Estimates, from a fitted model

compound | ML-estimated compression modulus [GPa]
BaNi2As1.95P0.05 (I4/mmm, no. 139), 65
CdGeAs1.96P0.04, 69
B3EuRh (I4mm, no. 107), 140
AsCeGe (Pnma, no. 62), 74
NSSb (P2_1/c, no. 14), 26.8
ZnSb2S4, 25.3
K3O4P, 38.9
intermetallic Ta0.3Nb2.7In0.9, 169
terbium ytterbium iron oxide Tb2YbFeO6, 162
CoFe4Ge2LaO11, 150
intermetallic AlGaCu2, 113
C2CaO6Rb2, 45.4
MnRuSb, 118
K0.6Na1.4MgC2O6, 61
intermetallic Ti3Zn, 113
intermetallic TiGa2, 108